ML-HSE predicts that trigonal ErCuSe₂(112̄0) surface (#156) (from the bulk band edges) (remark: 4f levels left out) has a VBM depth below vacuum of 5.1 eV.